Machine-learning estimates, not calculations

Within ML-r2SCAN+rVV10, Au(111)/CoSi2(110) (remark: this method has passed no lab check, and failed one on pairs that react) is found to have an interface separation energy of 2.52 J/m2.
Within ML-r2SCAN+rVV10, a HoTl(111)/PrMg2(111) junction is found to have a work of separation per unit area of 1.9 J/m2.
Within ML-r2SCAN+rVV10, a TaMoN(001)/PtGeSe(010) junction (remark: this method failed a lab check: work of separation) is found to have a work of separation per unit area of 1.62 J/m2.
Within ML-r2SCAN+rVV10, Fm-3m Ni(111) on C2/c SrSiO3(10-1) (remark: this method failed a lab check: work of separation) is found to have a work of separation per unit area of 0.8 J/m2.
Cmcm NiB(010) on P6/mmm LaCu2(0001) was studied in ML-r2SCAN+rVV10, where its work of separation per unit area equals 2.93 J/m2.
a CuTe(001)/HoAs(100) junction was studied in ML-r2SCAN+rVV10, where its work of separation per unit area equals 0.52 J/m2.
a WC(10-10)/Dy(10-10) junction was studied in ML-r2SCAN+rVV10, where its work of separation per unit area equals 4.01 J/m2.
a LiTl(100)/PdSi(101) junction was studied in ML-r2SCAN+rVV10, where its work of separation per unit area equals 2.03 J/m2.
Within ML-r2SCAN+rVV10, a Pd7Se4(010)/Cu3Al(001) junction is found to have a work of separation per unit area of 2.53 J/m2.
R-3m Sb(01-15) on P-3m1 MgI2(0001) was studied in ML-r2SCAN+rVV10 (remark: this method failed a lab check: work of separation), where its work of separation per unit area equals 0.17 J/m2.
a cubic TaN(100)/SrGa4(112) junction was studied in ML-r2SCAN+rVV10, where its work of separation per unit area equals 1.59 J/m2.
Ga(010) on NiSi(111) (MnP structure) was studied in ML-r2SCAN+rVV10 (remark: this method has passed no lab check, and failed one on pairs that react), where its interface separation energy equals 2.37 J/m2.
Fm-3m Au(100) on P-3m1 Mg3Sb2(10-11) was studied in ML-r2SCAN+rVV10 (remark: this method failed a lab check: work of separation), where its work of separation per unit area equals 1.45 J/m2.
Within ML-r2SCAN+rVV10, a ZrRh3(100)/Zr5Te4(110) junction is found to have a work of separation per unit area of 2.62 J/m2.
Pm-3m YZn(111) on Fm-3m Ni(111) was studied in ML-r2SCAN+rVV10, where its work of separation per unit area equals 3.6 J/m2.
Within ML-r2SCAN+rVV10, a FeNi3(100)/polar orthorhombic ZrO2(100) junction (remark: this method failed a lab check: work of separation) is found to have a work of separation per unit area of 2.3 J/m2.
I-4 Zr3Te(100) on Pm-3m ScAl3(100) was studied in ML-r2SCAN+rVV10, where its work of separation per unit area equals 2.74 J/m2.
I41/amd TbAsO4(100) on I41/amd YPO4(100) was studied in ML-r2SCAN+rVV10, where its work of separation per unit area equals 1.77 J/m2.
Within ML-r2SCAN+rVV10, a ZrRu(111)/cubic ZnS(100) junction (remark: this method failed a lab check: work of separation) is found to have a work of separation per unit area of 2.72 J/m2.
Within ML-r2SCAN+rVV10, a Ru5Si3(100)/NbIr3(100) junction is found to have a work of separation per unit area of 5.5 J/m2.
an AlN(11-20)/Rb2S(111) junction was studied in ML-r2SCAN+rVV10, where its work of separation per unit area equals 0.28 J/m2.
Within ML-r2SCAN+rVV10, a Li(100)/rock-salt NbN(100) junction is found to have a work of separation per unit area of 1.61 J/m2.
Within ML-r2SCAN+rVV10, Zr(0001)/Sr-terminated SrZrO3(010) (remark: this method failed a lab check: a work of adhesion's change between two substrates) is found to have an interface separation energy of 1.66 J/m2.
a RbI(110)/GeS(001) junction was studied in ML-r2SCAN+rVV10, where its work of separation per unit area equals 0.27 J/m2.